A machine-learned model estimated all of the following values to approximate the stated functional; they are not calculations or measurements. Some random noise has been added.

This section concerns a H substitutional on O next to Pt at an interstitial site (H_O–Pt_i) in anatase titanium(IV) oxide (I41/amd, No. 141), whose association energy for neutral defects (positive means attraction) in surrogate DFT-HSE06 is about 2.9 eV.
For a vacancy of O next to Ti on Y's site in cubic Y2O3 (Ia-3), the binding energy (positive if they attract) (between neutral defects) expected from surrogate DFT-HSE06 is about 0.47 eV.
[surrogate DFT-HSE06] The E_b (positive if bound) for neutral defects for a nearest-neighbor Na_i–H_i pair in β-Si3N4 (No. 176) is 1.4 eV.
Applied to interstitial O next to interstitial Sc in Cu2O (Pn-3m), surrogate DFT-HSE06 gives the binding energy (neutral defects, energy released on pairing) as 2.79 eV.
